LiCsZn4Al2O8 (P21) | ML-DFT-HSE06 | estimated band gap: 4.22 eV
BiTaO4 (I41/a) | ML-DFT-HSE06 | estimated band gap: 4.45 eV